Estimated by a model fitted to DFT

With estimated r2SCAN+rVV10, we obtain for the Co2MnSi(110) [Fm-3m]/Co2FeAl(100) [Fm-3m] interface a work of separation of 4.66 J/m².